Estimated by a model fitted to DFT

Crystal  Symmetry  Case  Functional  Remark  Result
β-gallium sesquioxide  C2/m  Hf_Ga-Sb_Ga pair  ML-predicted HSE06  shallow levels aren't counted  transition level above valence band (+3/+1) 2.97 eV
zircon-type hafnium(IV) silicate  -  C_Hf-C_i pair  surrogate HSE06  shallow levels aren't counted  transition level above valence band (+4/+2) 2.13 eV
monoclinic HfO2  P21/c  Si on O's site next to Sr on Hf's site  estimated HSE06  shallow levels aren't counted  transition level above valence band (+4/+2) 2.42 eV
diamond cubic elemental silicon  -  Vac_Si-Cr_i pair  ML-estimated HSE06  shallow levels aren't counted  transition level above valence band (0/-1) 0.75 eV
hexagonal germanium(IV) oxide  -  As_O-Fe_Ge pair  ML-HSE06  shallow levels aren't counted  transition level above valence band (0/-1) 3.61 eV
4H-carborundum  -  B_Si-Fe_i pair  estimated HSE06  shallow levels aren't counted  transition level above valence band (0/-1) 3 eV
monoclinic hafnium zirconate  Pc  Mg_Zr-Si_Hf pair, ordered alloy phase  surrogate HSE06  shallow levels aren't counted  transition level above valence band (-2/-3) 5.27 eV
monoclinic ZrO2  P21/c  In on Zr's site next to Nb on Zr's site  estimated HSE06  shallow levels aren't counted  transition level above valence band (-1/-2) 4.63 eV
theta-aluminum(III) oxide  C2/m  As_O-Cu_Al pair  estimated HSE06  shallow levels aren't counted  transition level above valence band (+1/0) 2.58 eV
α-quartz silicon(IV) oxide  P3221  Vac_O-Cu_i pair  ML-predicted HSE06  shallow levels aren't counted  transition level above valence band (0/-1) 6.13 eV
wurtzite AlN  P63mc  Be on Al's site next to Sn on Al's site  ML-HSE06  shallow levels aren't counted  transition level above valence band (+1/0) 0.46 eV
zinc blende ZnS  F-43m  Cu_Zn-Ga_Zn pair  estimated HSE06  shallow levels aren't counted  transition level above valence band (+1/0) 0.47 eV
2H-MoS2  P63/mmc  F on S's site next to Re on Mo's site  surrogate HSE06  shallow levels aren't counted  transition level above valence band (+1/0) 0.53 eV
wurtzite gallium mononitride  -  Na_Ga-Sr_Ga pair  surrogate HSE06  shallow levels aren't counted  transition level above valence band (0/-1) 1.03 eV
rutile (titanium(IV) oxide)  -  La_Ti-Vac_O pair  ML-estimated HSE06  shallow levels aren't counted  transition level above valence band (+2/+1) 0.43 eV
zinc blende gallium(III) antimonide  F-43m  Sc_Ga-Vac_Ga pair  ML-estimated HSE06  shallow levels aren't counted  transition level above valence band (0/-1) 0.05 eV
bixbyite diindium trioxide  -  Y_In-Vac_In pair  surrogate HSE06  shallow levels aren't counted  transition level above valence band (+1/0) 0.85 eV
2H-tungsten(IV) selenide  P63/mmc  Sn_W-Vac_W pair  ML-predicted HSE06  shallow levels aren't counted  transition level above valence band (0/-1) 0.28 eV
zinc blende cadmium(II) telluride  F-43m  C_Te-Sb_Cd pair  ML-estimated HSE06  shallow levels aren't counted  transition level above valence band (+1/-1) 0.31 eV
zircon (ZrSiO4)  -  La_Zr-Cu_i pair  surrogate HSE06  shallow levels aren't counted  transition level above valence band (+2/+1) 0.58 eV